Surrogate-model predictions

| compound | space group | system | method | remark | result |
|---|---|---|---|---|---|
| wurtzite AlN | P63mc, No. 186 | diffusion of the P_{N}-V_{N} complex, 3+ charge state | ML-estimated r²SCAN | - | migration barrier 3.51 eV |
| ZrO2 | P21/c | Si migration by the interstitial mechanism, monoclinic, charge 0 | ML-estimated r²SCAN | - | migration barrier 2.23 eV |
| ordered Hf0.5Zr0.5O2 | Pc, No. 7 | complex of the H interstitial and a Ge substitutional on Zr, an ordered alloy | ML-HSE06 | - | pairing energy ((Ge_{Zr}–H_{i})^{+1} formed from Ge_{Zr}^{0} + H_{i}^{+1}, energy released on pairing) 0.41 eV |
| ceria (CeO2) | Fm-3m, No. 225 | complex of a P substitutional on O and an Al substitutional on Ce | ML-estimated HSE06 | shallow levels aren't counted | (+2/0) thermodynamic transition level above the valence band edge 2.34 eV |